Formula & Symmetry & System & Theory & Heat of solution from its element [eV] \\
\hline
elemental bismuth & R-3m, rhombohedral & dilute Mn dopant & ML-r2SCAN+rVV10 & 1.0 \\